Approximate values from a learned model for real and hypothetical materials (not calculations):

Task: estimate the ML-r²SCAN with HSE06 band edges result for Sn on Ga's site in ZnGa2S4 in I-4 (in the growth that favours it most) (remark: further charges may be stable).
Answer: defect formation enthalpy with the Fermi energy at midgap 0.64 eV